Neural-network predictions for materials that may not exist (not calculations)

When 1L Bi2Se3 contacted by Ga(010) is calculated with ML-r2SCAN+rVV10 with HSE06 band edges (remark: this method failed a lab check), the n-type Schottky barrier height is -0.79 eV.
We ran ML-r2SCAN on the (001) face of Ti2VSnC2Sb in P4mm and found that its meta-GGA (r2SCAN) adsorption energy for *Cl is -0.23 eV.
We ran ML-r2SCAN+rVV10 on amorphous Hf44Si23Lu20Al13 oxide (remark: a learned potential made the glass) and found that its E is 119 GPa.
When amorphous Sb20Hf12Se68 is calculated with ML-r2SCAN with HSE06's shift (remark: a learned potential made the glass; this method failed a lab check), the estimated Tauc optical gap is 1.50 eV.